Estimates from a network trained on simulations for possibly hypothetical materials (not calculations):

ML-DFT-r2SCAN run on Na3SbS4 in I-43m, (110) surface finished: ionization energy = 4.93 eV
ML-DFT-r2SCAN run on (110)-oriented NbMn₄Rh surface in F4̄3m finished: WF = 4.05 eV
ML-DFT-r2SCAN run on Sr₂AuIn₇ in P4mm finished: predicted VBM–CBM gap = 0.00 eV
ML-r2SCAN+rVV10 with HSE06 band edges run on TiCoSb (110)/SrMg₂N₂ (0001) heterostructure finished: VBO (TiCoSb − SrMg₂N₂) = 0.84 eV
ML-DFT-r2SCAN run on Nd₃Ga₂ in R3̄ finished: bare plasma frequency ωpl = 1.74 eV
ML-DFT-r2SCAN run on Na2Ca3Cl8 in R-3m finished: E_f = -2.54 eV per atom
ML-DFT-r2SCAN run on Ba₈ScTi₃Ta₄O₂₄ in Pm3̄m, neutral O vacancy (VO), O-rich finished: formation enthalpy = 6.91 eV
ML-DFT-r2SCAN run on Rb₄HgTe₂ in P4/mmm finished: modulus of rigidity (G) = 6.5 GPa